Surrogate-model predictions

1. α-calcium difluoride, La–C complex (La_Ca–C_i): surrogate HSE06 (remark: shallow levels aren't counted) charge-state transition level (0/+1) referenced to the VBM 5.47 eV
2. cubic Y2O3 [Ia-3], F on O's site next to Mn on Y's site: ML-HSE06 (remark: shallow levels aren't counted) charge-state transition level (+1/+2) referenced to the VBM 1.4 eV
3. ZnTe [F-43m], interstitial O next to interstitial vanadium (V, which isn't a vacancy): ML-estimated HSE06 (remark: shallow levels aren't counted) charge-state transition level (0/+1) referenced to the VBM 1.82 eV
4. h-BN [P63/mmc], Zr on B's site next to a vacancy of N: surrogate HSE06 (remark: shallow levels aren't counted) charge-state transition level (-1/0) referenced to the VBM 4.4 eV